Machine-learning estimates, not calculations

{"compound": "Y-terminated aluminium diboride-type YB2(0001) with a Na(110) overlayer", "method": "ML-predicted r²SCAN+rVV10", "remark": "this method has passed no lab check, and failed one on pairs that react", "interfacial cleavage energy [J m-2]": 0.93}
{"compound": "film of Fd-3m Bi2Ir2O7(110) on P-3m1 MgI2(0001)", "method": "ML-predicted r²SCAN+rVV10", "remark": "this method failed a lab check: work of separation", "work of separation (WoS) [J m-2]": 0.4}